According to ML-r2SCAN+rVV10 with HSE06 band edges, a film of cubic CsF(110) on cubic GaAs(110) has a valence-band offset (film minus the substrate) of -3.63 eV.

According to ML-r2SCAN+rVV10 with HSE06 band edges, a film of orthorhombic SnWO4(010) on orthorhombic Au2O3(010), lattice match 3 has a valence-band offset (film minus the substrate) of 0.34 eV.

According to ML-r2SCAN+rVV10 with HSE06 band edges, a film of hexagonal ScAl3C3(0001) on trigonal CaCd2P2(0001) has a valence-band offset (film minus the substrate) of 0.69 eV.

At the ML-r2SCAN+rVV10 with HSE06 band edges level, a film of cubic SrO(100) on cubic Na2S(111) shows a valence-band offset (film minus the substrate) of -0.18 eV.

According to ML-r2SCAN+rVV10 with HSE06 band edges, a film of orthorhombic Pb3O4(100) on cubic BP(110) has a valence-band offset (film minus the substrate) of -0.68 eV.

According to ML-r2SCAN+rVV10 with HSE06 band edges, a film of hexagonal Al5C3N(0001) on orthorhombic Ca2GeO4(100) has a valence-band offset (film minus the substrate) of 2.83 eV.

According to ML-r2SCAN+rVV10 with HSE06 band edges, Fm-3m NaF(100) on Pnma Sb2S3(100) has a valence-band offset (film minus the substrate) of -3.09 eV.

At the ML-r2SCAN+rVV10 with HSE06 band edges level, a film of cubic AlAs(110) on cubic MnS(100) shows a valence-band offset (film minus the substrate) of 0.71 eV.

At the ML-r2SCAN+rVV10 with HSE06 band edges level, a film of HfO2(010) (Pbca) on cubic CdSe(110) shows a valence-band offset (film minus the substrate) of -2.45 eV.

According to ML-r2SCAN+rVV10 with HSE06 band edges, a film of rhombohedral CuInO2(11-20) on SiC(110) (F-43m) has a valence-band offset (film minus the substrate) of 0.06 eV.

At the ML-r2SCAN+rVV10 with HSE06 band edges level, a film of orthorhombic PbBr2(001) on cubic NiO(100) shows a valence-band offset (film minus the substrate) of -0.96 eV.

According to ML-r2SCAN+rVV10 with HSE06 band edges, a film of tetragonal BaS3(100) on cubic MgO(100) has a valence-band offset (film minus the substrate) of 0.64 eV.

According to ML-r2SCAN+rVV10 with HSE06 band edges, a film of cubic MgTe2(100) on tetragonal SrZnF4(112) has a valence-band offset (film minus the substrate) of 5.17 eV.

At the ML-r2SCAN+rVV10 with HSE06 band edges level, a film of orthorhombic Bi2S3(100) on cubic InP(110) shows a valence-band offset (film minus the substrate) of -1.01 eV.

At the ML-r2SCAN+rVV10 with HSE06 band edges level, a film of hexagonal CdS(10-10) on tetragonal Mg2NF(001) shows a valence-band offset (film minus the substrate) of -0.25 eV.

According to ML-r2SCAN+rVV10 with HSE06 band edges, a film of hexagonal BaAgSb(0001) on trigonal AlAsO4(10-12), lattice match 2 has a valence-band offset (film minus the substrate) of 5.04 eV.

According to ML-r2SCAN+rVV10 with HSE06 band edges, a film of cubic LiF(100) on rhombohedral LaAlO3(10-14) has a valence-band offset (film minus the substrate) of -2.65 eV.

At the ML-r2SCAN+rVV10 with HSE06 band edges level, a film of rhombohedral NdAlO3(10-14) on monoclinic Al2O3(100) (remark: 4f levels left out) shows a valence-band offset (film minus the substrate) of -0.76 eV.

According to ML-r2SCAN+rVV10 with HSE06 band edges, I-42d AgAlSe2(101) on Pm-3m Ca3PN(110), fit 2 has a valence-band offset (film minus the substrate) of -1.79 eV.

At the ML-r2SCAN+rVV10 with HSE06 band edges level, Fd-3m MgAl2O4(111) on Fm-3m Rb2Se(110) shows a valence-band offset (film minus the substrate) of -2.08 eV.

According to ML-r2SCAN+rVV10 with HSE06 band edges, a film of tetragonal BaTiO3(210) on monoclinic Ta2O5(100) has a valence-band offset (film minus the substrate) of 0.73 eV.

At the ML-r2SCAN+rVV10 with HSE06 band edges level, a film of orthorhombic AlTaO4(001) on cubic BaSnO3(110) shows a valence-band offset (film minus the substrate) of -0.07 eV.

According to ML-r2SCAN+rVV10 with HSE06 band edges, a film of orthorhombic SrZrO3(010) on rhombohedral Al2O3(01-12) has a valence-band offset (film minus the substrate) of 0.33 eV.

At the ML-r2SCAN+rVV10 with HSE06 band edges level, F-43m BeSe(100) on Fm-3m NaH(100) shows a valence-band offset (film minus the substrate) of 1.54 eV.

At the ML-r2SCAN+rVV10 with HSE06 band edges level, R-3m RbPrSe2(10-14) on Fm-3m Xe(111) (remark: 4f levels left out) shows a valence-band offset (film minus the substrate) of 3.35 eV.

At the ML-r2SCAN+rVV10 with HSE06 band edges level, a film of rhombohedral Ba2NF(10-14) on cubic PtP2(100) shows a valence-band offset (film minus the substrate) of -0.41 eV.

According to ML-r2SCAN+rVV10 with HSE06 band edges, a film of tetragonal InGaAs2(100) [zincblende (110)] on cubic CuBr(110) has a valence-band offset (film minus the substrate) of 0.58 eV.

According to ML-r2SCAN+rVV10 with HSE06 band edges, a film of monoclinic LaVO4(001) on cubic SiC2N4(111) has a valence-band offset (film minus the substrate) of -1.57 eV.

At the ML-r2SCAN+rVV10 with HSE06 band edges level, a film of tetragonal AlInP2(100) [zincblende (110)] on cubic Cu3NbS4(110), lattice match 3 shows a valence-band offset (film minus the substrate) of 0.45 eV.

At the ML-r2SCAN+rVV10 with HSE06 band edges level, a film of cubic Ar(100) on cubic TlCl(110) shows a valence-band offset (film minus the substrate) of -5.17 eV.

According to ML-r2SCAN+rVV10 with HSE06 band edges, P-3m1 SnSe2(0001) on P-4m2 InGaP2(100) [zincblende (110)] has a valence-band offset (film minus the substrate) of -0.64 eV.

At the ML-r2SCAN+rVV10 with HSE06 band edges level, a film of tetragonal AgAlSe2(101) on cubic SrSnO3(110) shows a valence-band offset (film minus the substrate) of 2.31 eV.